crystal, symmetry, case, method, remark, charge-state transition level (1+/0) referenced to the VBM [eV]
aluminum antimonide (AlSb), No. 186, Ti_Al, ML-r2SCAN+rVV10 with HSE06 band edges, further charges may be stable, 0.21
ordered In0.5Al0.5P, No. 8, V_P, ML-DD-RSH-CAM, further charges may be stable, 1.45
SrSb2F12, No. 2, O_Sb, ML-HSE06, further charges may be stable, 2.09
AgCd2GaSe4, I-42m, As on Ga's site, ML-r2SCAN+rVV10 with HSE06 band edges, further charges may be stable, 0.82
ordered Sn0.5Si0.5Se2, No. 65, Sb_Si, ML-DD-RSH-CAM, further charges may be stable, 0.72
indium orthoborate (InBO3), No. 167, Si_B, ML-DD-RSH-CAM, further charges may be stable, 5.85
ordered Ge0.3125Si0.6875, No. 1, Te_Ge, ML-HSE06, further charges may be stable, 0.89
Ba2PtH6, Cmce, Ba vacancy, ML-r2SCAN with HSE06 band edges, further charges may be stable, 0.74
Sb2Mo3Se9, No. 2, I_Se, ML-HSE06, further charges may be stable, 0.93
La5PbNaO9, No. 14, Br_O, ML-r2SCAN with HSE06 band edges, further charges may be stable, 3.18
GaIBr6, No. 4, O_Br, ML-DD-RSH-CAM, further charges may be stable, 1.30
Sr7GeN6, No. 60, C_N, ML-r2SCAN with HSE06 band edges, further charges may be stable, 0.75